Machine-learning estimates, not calculations

Q: What does ML-predicted r2SCAN+rVV10 give for LiPd(10$\bar{1}$1) on top of ScRh$_3$(111)?
A: The work of separation is 3 J/m².

Q: What does ML-predicted r2SCAN+rVV10 give for Pd(111) on TiC(110) (rock salt structure) (remark: this method has passed no lab check, and failed one on pairs that react)?
A: The work of separation is 4.36 J/m².

Task: estimate the ML-predicted r2SCAN+rVV10 result for ruthenium(0001) on top of iridium trifluoride (01$\bar{1}$2) (remark: this method failed a lab check: work of separation).
Answer: work of separation 1.83 J/m²

Q: What does ML-predicted r2SCAN+rVV10 give for P63/mmc Re(10-10) on Pm-3m TiIr3(111)?
A: The work of separation is 5.34 J/m².

Q: What does ML-predicted r2SCAN+rVV10 give for Co(0001) on VC(001) (rock salt structure) (remark: this method has passed no lab check, and failed one on pairs that react)?
A: The work of separation is 3.45 J/m².

Task: estimate the ML-predicted r2SCAN+rVV10 result for bcc tungsten(110) on top of Ir$_4$Si$_5$(001).
Answer: work of separation 4.35 J/m²

Task: estimate the ML-predicted r2SCAN+rVV10 result for Fm-3m ThGe(100) on P42/mnm MoO2(001).
Answer: work of separation 1.97 J/m²

Task: estimate the ML-predicted r2SCAN+rVV10 result for Ti$_8$C$_5$(01$\bar{1}$5) on top of Rb$_2$PtS$_2$(011) (remark: this method failed a lab check: work of separation).
Answer: work of separation 1.14 J/m²

Q: What does ML-predicted r2SCAN+rVV10 give for Pt$_2$Ge(11$\bar{2}$1) on top of indium monotelluride (110)?
A: The work of separation is 1.37 J/m².

Q: What does ML-predicted r2SCAN+rVV10 give for Im-3m Na(110) on P63/mmc Ti2AlN(10-10)?
A: The work of separation is 0.78 J/m².

Task: estimate the ML-predicted r2SCAN+rVV10 result for Pm-3m TiRe(110) on Fd-3m NdMg2(111).
Answer: work of separation 2.99 J/m²

Task: estimate the ML-predicted r2SCAN+rVV10 result for Cmcm Zr3AlN(001) on Fdd2 Y3Ge5(011).
Answer: work of separation 2.5 J/m²

Task: estimate the ML-predicted r2SCAN+rVV10 result for YZn(110) on top of Pd$_2$Ge(10$\bar{1}$0).
Answer: work of separation 3.2 J/m²

Q: What does ML-predicted r2SCAN+rVV10 give for SrPd$_5$(0001) on top of NdPdBi(110) (remark: this method failed a lab check: work of separation)?
A: The work of separation is 2.94 J/m².

Task: estimate the ML-predicted r2SCAN+rVV10 result for SrCuAs(11$\bar{2}$0) on top of strontium chloride (111).
Answer: work of separation 0.43 J/m²

Q: What does ML-predicted r2SCAN+rVV10 give for Fm-3m TaN(100) on R-3m Ti8C5(01-12)?
A: The work of separation is 4.53 J/m².